# Output of a DFT surrogate for real and hypothetical materials (not calculations)

formula & symmetry & system & method & remark & result \\
\hline
SrTe$_6$Ti$_6$ & #71 & - & ML-DFT-r2SCAN & - & ratio of bulk modulus to shear modulus 1.6 \\
amorphous iridium-nickel-boron (55 at.% Ir, 24 at.% Ni and 21 at.% B) & - & - & ML-DFT-r2SCAN & a learned potential made the glass & average CN 11 \\
Sc$_3$Ag$_3$Ge$_5$Se$_{14}$ & #160 & - & ML-r2SCAN and r2SCAN+rVV10 & - & sub-bandgap reflectance 0.30 \\
CuCoCr$_4$S$_8$ & #216 & - & ML-DFT-r2SCAN & - & vibrational contribution to the free energy at 1000 K -293 meV atom⁻¹ \\
PtSi(100) on LiAlGe(110) & - & - & ML-r2SCAN+rVV10 & - & shortest nearest-neighbour distance across the interface 2.4 angstrom \\
Be$_2$OS & #156 & point defect $\mathrm{Cu_{Be}}$ & ML-r2SCAN+rVV10 with HSE06 band edges & further charges may be stable & donor ionization energy (0/+1) 4.9 eV \\
Cs$_2$AgCl$_7$ & #139 & - & ML-r2SCAN + spin-orbit coupling & - & spin splitting of the valence band 0.0 meV \\
MnZnFe(AsO4)2(O2) & P-1 & - & ML-DFT-HSE06 & - & estimated E$_g$ (direct) 2.7 eV \\
Sr$_2$ZrSnO$_6$ & #14 & - & ML-DFT-r2SCAN & - & VB1–VB2 splitting 0.00 eV \\
Sr$_2$LaCa$_2$GaO$_7$ & #9 & - & ML-r2SCAN+U & - & conduction-band density-of-states effective mass 0.6 m_0 \\
Y2B2Au & Immm & - & ML-DFT-r2SCAN & - & rms band velocity at the Fermi level 4.6 ×10⁵ m/s \\
CsTlHgCl$_4$ & #152 & - & ML-r2SCAN+rVV10 and r2SCAN & - & largest effective transverse piezoelectric coefficient of a clamped film 0.22 C/m² \\